Surrogate-model predictions for known or invented materials.

## tetragonal Mg2FeI6 (space group I4/mcm)
ML-r²SCAN+U+rVV10 results
ΔE to next CB (same spin): 0.1 eV

## HgGaSe2 (space group R3m), neutral Hg vacancy, Hg-rich
ML-r²SCAN+rVV10 results
ΔM_net: 0.0 μ_B

## tetragonal ZnIrTeO6 (space group P42nm), T/K = 300
ML-r2SCAN results
median lifetime of heat-carrying phonons: 18 ps

## triclinic Co2Fe3Nb(PO4)6 (space group P1)
ML-r²SCAN+U shifted to the HSE06 gap results
static index of refraction (electronic only): 1.8